samarium dititanate (No. 36) was studied in ML-r2SCAN meta-GGA, where its 66 component of the elastic stiffness tensor in Voigt notation equals 83.1 GPa.
Within ML-r2SCAN+U, MgFeSn2O6 (P1) is found to have a 66 component of the elastic stiffness tensor in Voigt notation of 80.9 GPa.
Within ML-r2SCAN meta-GGA, Ni6InSb (P4/mmm) is found to have a 66 component of the elastic stiffness tensor in Voigt notation of 97.9 GPa.
Ba2CaPdO (No. 123) was studied in ML-r2SCAN meta-GGA, where its 66 component of the elastic stiffness tensor in Voigt notation equals 20.1 GPa.